Predictions of a model fitted to DFT for possibly hypothetical materials.

With ML-r2SCAN, we obtain for amorphous SiO2/HfO2 with an oxide layer of 50% Hg and 50% Mo (remark: a learned potential made the glass; this method failed a lab check; the HfO2 is largely crystalline) a shift in threshold voltage of -0.66 V.
With ML-r2SCAN, we obtain for the (10-10) facet of AlPaVO6 in P312 (from the bulk band edges) an ionisation energy of 5.5 eV.